cubic CdLa2S4 (space group Fd-3m) / ML-r2SCAN+rVV10 / bulk-to-shear modulus ratio 3.33
monoclinic Sr3GaAs7Rh5 (space group P21/m) / ML-DFT (r2SCAN) / bulk-to-shear modulus ratio 2.73
cubic Mg3Cu4Zn4 (space group I-43m) / ML-DFT (r2SCAN) / bulk-to-shear modulus ratio 2.08
monoclinic InCrCl6 (space group C2) / ML-r2SCAN+U / bulk-to-shear modulus ratio 1.72
orthorhombic Ca4LaCu5 (space group Pmma) / ML-DFT (r2SCAN) / bulk-to-shear modulus ratio 2.16
monoclinic SrLa3Y2In12Rh6 (space group P2/m) / ML-DFT (r2SCAN) / bulk-to-shear modulus ratio 2.27
monoclinic Al2Ir9 (space group Pc) / ML-DFT (r2SCAN) / bulk-to-shear modulus ratio 2.06
AlCr3Te6 (space group P-31m) / ML-DFT (r2SCAN) / bulk-to-shear modulus ratio 1.73
rhombohedral Cr3Ni2Sb(AsO4)6 (space group R3) / ML-r2SCAN+U / bulk-to-shear modulus ratio 2.26
Mg5Au4In4 (space group I4/m) / ML-DFT (r2SCAN) / bulk-to-shear modulus ratio 3.56
tetragonal CaRh2Ge2 (space group I4/mmm) / ML-DFT (r2SCAN) / bulk-to-shear modulus ratio 1.77
tetragonal ZrPtCuSi2 (space group I-4m2) / ML-DFT (r2SCAN) / bulk-to-shear modulus ratio 2.23
monoclinic Mn2TiTe4 (space group C2/m) / ML-r2SCAN+rVV10 / bulk-to-shear modulus ratio 1.94
hexagonal Be3Sr3Sb4As2 (space group P-62m) / ML-r2SCAN+rVV10 / bulk-to-shear modulus ratio 1.59
ZrTi2Ni2 (space group P4/mbm) / ML-DFT (r2SCAN) / bulk-to-shear modulus ratio 3.47
Ti3GaBr (space group Cmcm) / ML-DFT (r2SCAN) / bulk-to-shear modulus ratio 1.97
trigonal Sr2NiFe10Pb2O22 (space group P-3m1) / ML-r2SCAN+U / bulk-to-shear modulus ratio 2.53
tetragonal Pu10Cu2Ir3O10 (space group I4/mmm) / ML-DFT (r2SCAN) / bulk-to-shear modulus ratio 2.71
rhombohedral Y3Ni8Rh (space group R-3m) / ML-DFT (r2SCAN) / bulk-to-shear modulus ratio 2.51
hexagonal Ta2NiP2 (space group P63/mmc) / ML-DFT (r2SCAN) / bulk-to-shear modulus ratio 2.09
tetragonal PrMg3Rh4 (space group P4/mmm) / ML-DFT (r2SCAN) / bulk-to-shear modulus ratio 2.33
tetragonal Ti2Te (space group P4/nmm) / ML-r2SCAN+rVV10 / bulk-to-shear modulus ratio 1.77
skutterudite ThOs4P12 / ML-DFT (r2SCAN) / bulk-to-shear modulus ratio 1.41
LiNiMo2OF8 (space group Pc) / ML-r2SCAN+U / bulk-to-shear modulus ratio 2.05